Output of a DFT surrogate for known or invented materials (not first-principles results):

With ML-DFT (r2SCAN), we obtain for Na4BeAuSi4O12(OH) [P1, #1] a B_0 of 64 GPa. With ML-r2SCAN+U, we obtain for InMoN4 [C2/c, #15] a B_0 of 88 GPa. With ML-r2SCAN+rVV10, we obtain for Si6Ge4S15N10 [C2/c, #15] a B_0 of 25.8 GPa. With ML-DFT (r2SCAN), we obtain for Cu12ZnAl3 [P4/mmm, #123] a B_0 of 151 GPa.